Surrogate-model predictions

ML-HSE06 hybrid DFT gives the Lu_Ti-Hf_Ti associate in anatase titanium dioxide an E_b (Hf_Ti (q = 0) + Lu_Ti (q = +1) → (Hf_Ti-Lu_Ti) (q = +1), energy released on pairing) of 0.03 eV.

surrogate HSE06 hybrid DFT predicts that the H_i-Fe_i associate in ZB gallium arsenide has an E_b (Fe_i (q = +1) + H_i (q = +1) → (Fe_i-H_i) (q = +2), energy released on pairing) of -0.17 eV.